Learned estimates of DFT results for real and hypothetical materials (not simulated directly):

compound; symmetry; theory; remark; result
amorphous Ge43Sb6Se51; -; an ML model of a learned potential; -; ρ 4.71 g/cm3
Li5Al3Ga5Rh2; F-43m; ML-r2SCAN meta-GGA; -; incompressibility 83 GPa
beta-RbSmMo2O8; -; ML-HSE06 hybrid DFT; 4f levels left out; estimated bandgap 5.18 eV
ZrNi3 on GaP(001); -; ML-r2SCAN meta-GGA; -; interface energy 0.50 J/m^2